Machine-learning estimates, not calculations

Within ML-predicted HSE06, the Ni interstitial paired with Ba on the In site in ZB InP is found to have a pair binding energy (Fermi energy at mid-gap, > 0 is attractive) of 0.32 eV. Interstitial C next to interstitial Fe in 4H-SiC in P63mc was studied in ML-HSE06 (remark: shallow levels aren't counted), where its (0/+) level relative to the valence band maximum equals 1.77 eV. Interstitial W diffusion in SrTiO3 in I4/mcm, #140 (tetragonal, charge state +4) was studied in estimated r2SCAN, where its migration barrier equals 2.95 eV. Within ML-predicted HSE06, the Na interstitial paired with Li on the Al site in 2H-AlN (remark: shallow levels aren't counted) is found to have a (0/+) level relative to the valence band maximum of 0.56 eV. Within ML-r2SCAN, interstitial Mg diffusion in C in Fd-3m, #227 (diamond-cubic, charge state 0) is found to have a migration barrier of 1.81 eV. Within ML-HSE06, the K interstitial paired with P on the Si site in low quartz (SiO2) is found to have a pair binding energy (Fermi energy at mid-gap, > 0 is attractive) of -1.16 eV. Within ML-estimated HSE06, Nb on In's site next to P on In's site in bixbyite In2O3 in Ia-3 is found to have a pair binding energy (Fermi energy at mid-gap, > 0 is attractive) of -0.54 eV. Zn on Hf's site next to interstitial H in HfSiO4 in I41/amd was studied in surrogate HSE06, where its pair binding energy ((Zn_Hf-H_i)⁰ formed from Zn_Hf⁻ + H_i⁺, > 0 is attractive) equals 1.22 eV. Within ML-estimated HSE06, Zr on the Ga site paired with In on the Ga site in zinc-blende GaAs in F-43m, #216 is found to have a pair binding energy ((In_Ga-Zr_Ga)⁺ formed from In_Ga⁰ + Zr_Ga⁺, > 0 is attractive) of 0 eV. F migration by the vacancy mechanism in ZnSe in F-43m (zinc-blende, on Se's site, paired with a vacancy of Se, charge +1) was studied in surrogate r2SCAN, where its migration barrier equals 2.23 eV. Within ML-estimated HSE06, an O self-interstitial paired with Be on the Hf site in m-HfO2 is found to have a pair binding energy (Fermi energy at the conduction band edge, > 0 is attractive) of -0.3 eV. Within ML-HSE06, the N interstitial paired with Be on the Al site in α-Al2O3 (remark: shallow levels aren't counted) is found to have a (0/+) level relative to the valence band maximum of 2.26 eV. Within ML-r2SCAN, interstitial Pd diffusion in Ga2O3 in C2/m, #12 (β-phase, charge state 0) is found to have a migration barrier of 0.31 eV. Within surrogate HSE06, the Co interstitial paired with the C interstitial in diamond cubic Si in Fd-3m, #227 (remark: shallow levels aren't counted) is found to have a (−/0) level relative to the valence band maximum of 0.87 eV. In on W's site next to a vacancy of W in 2H-WSe2 in P63/mmc was studied in ML-estimated HSE06, where its pair binding energy ((In_W-V_W)⁰ formed from In_W⁰ + V_W⁰, > 0 is attractive) equals 1.24 eV. Within estimated r2SCAN, F migration by the interstitial mechanism in Ir in Fm-3m (fcc) is found to have a migration barrier of 1.65 eV. Within ML-predicted HSE06, Sr on the Zr site paired with Ag on the Zr site in baddeleyite (ZrO2) is found to have a pair binding energy (Fermi level at the host's own trapped hole's level, > 0 is attractive) of 0.4 eV. Be on La's site next to Re on La's site in rhombohedral LaAlO3 in R-3c was studied in ML-predicted HSE06 (remark: shallow levels aren't counted), where its (−/0) level relative to the valence band maximum equals 3.8 eV. Within surrogate r2SCAN, Ni migration by the vacancy mechanism in Ge in Fd-3m (diamond-cubic, on Ge's site, paired with a vacancy of Ge, charge +1) is found to have a migration barrier of 0.83 eV. A vacancy on the Hf sublattice paired with K on the Hf site in ordered Hf0.5Zr0.5O2 in Pc, #7 (ordered alloy phase) was studied in estimated HSE06, where its pair binding energy ((K_Hf-V_Hf)³⁻ formed from K_Hf²⁻ + V_Hf⁻, > 0 is attractive) equals 1.77 eV. W on the Y site paired with Ag on the Y site in cubic Y2O3 was studied in estimated HSE06, where its pair binding energy ((Ag_Y-W_Y)²⁺ formed from Ag_Y⁻ + W_Y³⁺, > 0 is attractive) equals 1.27 eV. Within ML-predicted HSE06, the C interstitial paired with K on the La site in hexagonal La2O3 in P-3m1, #164 is found to have a pair binding energy ((K_La-C_i)²⁻ formed from K_La²⁻ + C_i⁰, > 0 is attractive) of 0.46 eV. Ga on Cd's site next to Hf on Cd's site in zinc-blende CdTe in F-43m was studied in ML-estimated HSE06, where its pair binding energy ((Ga_Cd-Hf_Cd)⁺ formed from Ga_Cd⁺ + Hf_Cd⁰, > 0 is attractive) equals 0.09 eV. Within ML-estimated HSE06, the Ni interstitial paired with K on the Ti site in rutile (TiO2) (remark: shallow levels aren't counted) is found to have a (−/+) level relative to the valence band maximum of 1.1 eV. Pt migration by the interstitial mechanism in Si3N4 in P63/m (β-phase, charge +1) was studied in surrogate HSE06, where its migration barrier equals 0.48 eV. Within estimated HSE06, Sb on B's site next to Sn on B's site in BN in F-43m is found to have a pair binding energy (Fermi energy at mid-gap, > 0 is attractive) of -1.82 eV. Ti on the Ga site paired with Ca on the Ga site in hexagonal GaN was studied in surrogate HSE06, where its pair binding energy ((Ca_Ga-Ti_Ga)⁰ formed from Ca_Ga⁻ + Ti_Ga⁺, > 0 is attractive) equals 0.73 eV. Within ML-HSE06, Si on the O site paired with As on the Ce site in ceria (CeO2) is found to have a pair binding energy (neutral defects, > 0 is attractive) of 2.64 eV. A Si self-interstitial paired with Li on the Si site in sinoite (Si2N2O) was studied in estimated HSE06, where its pair binding energy ((Li_Si-Si_i)²⁻ formed from Li_Si³⁻ + Si_i⁺, > 0 is attractive) equals 3.72 eV. Fe migration by the interstitial mechanism in ZnO in P63mc (wurtzite, charge +3) was studied in ML-predicted r2SCAN, where its migration barrier equals 0.81 eV. Within ML-estimated HSE06, Sn on Ge's site next to W on Ge's site in rutile GeO2 in P42/mnm is found to have a pair binding energy ((Sn_Ge-W_Ge)⁰ formed from Sn_Ge⁰ + W_Ge⁰, > 0 is attractive) of -0.01 eV. The Zn–vacancy pair moving on the Mo sublattice in Mo in Im-3m, #229 (bcc) was studied in surrogate r2SCAN, where its migration barrier equals 1.53 eV.